Machine-learning estimates, not calculations

Within ML-HSE06, substitutional niobium on the silicon sublattice next to a Se_N substitution in Si2N2O (space group Cmc21) is found to have a binding energy (positive if they attract) (between neutral defects) of 2.62 eV.